ML estimates for materials that may not exist

With ML-r2SCAN+rVV10, we obtain for amorphous Al₀.₇₁Sr₀.₂₃Ca₀.₀₆O₀.₅₄₂N₀.₅₄₂ (remark: a learned potential made the glass) a Young's modulus of 128 GPa. Calculations on monolayer GeS on Pb(100) with ML-r2SCAN+rVV10 yield a unrelaxed work of separation of 0.42 J/m². With ML-r2SCAN, we obtain for the (303̄2) surface of HoPtMg [P6̄2m, #189] a surface energy of 1.19 J/m2. Calculations on Mg₂Sr₃Sn₉ [P2/m, #10] with ML-r2SCAN yield a plasma frequency of 3.45 eV.